Surrogate-model predictions

formula  theory  remark  work of separation [J/m²]
Sb(0001) on Pt-ended PtCoO2(0001) (delafossite structure)  surrogate r2SCAN+rVV10  this method has passed no lab check, and failed one on pairs that react  2.9
tetragonal Hf2Si(101)/trigonal SrMg2N2(0001) junction  surrogate r2SCAN+rVV10  this method failed a lab check: work of separation  2.1
P4/nmm InBi(001) on P21/m ZrTe3(001)  surrogate r2SCAN+rVV10  -  0.3
orthorhombic BaSiN2(010)/trigonal MgBe2N2(10-11) junction  surrogate r2SCAN+rVV10  -  0.3
orthorhombic GaO2H(100)/double perovskite Ca3WO6(001) junction  surrogate r2SCAN+rVV10  -  1.3
MAX-phase Ti2AlN(0001)/SnSe(111) (Cmcm) junction  surrogate r2SCAN+rVV10  this method failed a lab check: work of separation  3.4
tetragonal TiAl(110)/rhombohedral NiS(11-20) junction  surrogate r2SCAN+rVV10  -  3.1
cubic Nb3Ge(111)/hexagonal Hf(0001) junction  surrogate r2SCAN+rVV10  -  3.7
Ni(001)/B-terminated AlB2(0001) interface  surrogate r2SCAN+rVV10  this method has passed no lab check, and failed one on pairs that react  4.4
tetragonal AlInP2(100) [zincblende (110)]/cubic LiBr(100) junction  surrogate r2SCAN+rVV10  -  0.4
Fm-3m Cu(110) on Cmcm HfGe2(021)  surrogate r2SCAN+rVV10  -  2.6
fcc Pt(110)/trigonal Co2AlSi2(0001) junction  surrogate r2SCAN+rVV10  -  4.5
cubic PtSn2(110)/tetragonal Sn(100) junction  surrogate r2SCAN+rVV10  -  1
trigonal Ag2F(01-11)/tetragonal CoPt(100) junction  surrogate r2SCAN+rVV10  -  2.2
P-3m1 PdTe2(0001) on Pnnm PtO2(010)  surrogate r2SCAN+rVV10  this method failed a lab check: work of separation  1.3
L12 NbIr3(100)/rock-salt LiH(100) junction  surrogate r2SCAN+rVV10  this method failed a lab check: work of separation  3.3